Rough figures, taken from calculations and perturbed at random

[approximate HSE06] cubic Y2O3 (Ia-3), substitutional Al impurity at the Y site neighboring a substitutional Al impurity at the Y site: Eb ((Al_Y–Al_Y)′ formed from Al_Y′ + Al_Y×, positive if bound) = 0.07 eV
[approximate HSE06] cubic B1 N1 (F-43m), substitutional Si impurity at the B site neighboring a substitutional S impurity at the N site: Eb ((S_N–Si_B)• formed from S_N• + Si_B×, positive if bound) = -0.77 eV
[approximate HSE06] monoclinic Hf1 O4 Zr1 (Pc), missing O atom neighboring a substitutional La impurity at the Hf site, ordered alloy: Eb ((La_Hf–v_O)•• formed from La_Hf× + v_O••, positive if bound) = 0.77 eV
[approximate HSE06] cubic diamond (C), Be substitutional neighboring an As substitutional: Eb (neutral defects, positive if bound) = 6.22 eV
[approximate HSE06] beta-Ga2O3, substitutional C impurity at the O site neighboring a substitutional Al impurity at the Ga site: Eb ((Al_Ga–C_O)′ formed from Al_Ga× + C_O′, positive if bound) = -0.61 eV
[approximate HSE06] o-HfO2 (Pca2_1), substitutional La impurity at the Hf site neighboring a substitutional La impurity at the Hf site: Eb ((La_Hf–La_Hf)′′ formed from La_Hf′ + La_Hf′, positive if bound) = -0.22 eV
[approximate HSE06] Mg1 O1, missing Mg atom neighboring a substitutional Ga impurity at the Mg site: Eb ((Ga_Mg–v_Mg)′ formed from Ga_Mg• + v_Mg′′, positive if bound) = 1.07 eV
[approximate HSE06] Si, Sb substitutional neighboring a C substitutional: Eb (neutral defects, positive if bound) = -0.38 eV
[approximate HSE06] CuAu-I ordered InGaAs2, missing Ga atom neighboring a substitutional Si impurity at the In site, ordered alloy (remark: Si_In–v_Ga can rearrange into a lower defect; v_Ga can rearrange into a lower defect): Eb ((Si_In–v_Ga)′′ formed from Si_In• + v_Ga′′′, positive if bound) = 1.39 eV
[approximate HSE06] zinc-blende GaAs (F-43m), Mg on Ga's site next to a vacancy of Ga (remark: Mg_Ga–v_Ga(0) can rearrange into a lower defect; the host may rearrange around Mg_Ga–v_Ga(0); Mg_Ga–v_Ga can rearrange into a lower defect; v_Ga can rearrange into a lower defect): Eb ((Mg_Ga–v_Ga)× formed from Mg_Ga′ + v_Ga× + h⁺, positive if bound) = 0.61 eV
[approximate HSE06] Ga1 N1, substitutional P impurity at the N site neighboring a substitutional F impurity at the N site: Eb ((F_N–P_N)•• formed from F_N•• + P_N×, positive if bound) = -0.29 eV
[approximate HSE06] 4H-SiC, substitutional Ti impurity at the Si site neighboring a substitutional Ga impurity at the Si site: Eb ((Ga_Si–Ti_Si)× formed from Ga_Si× + Ti_Si×, positive if bound) = -0.17 eV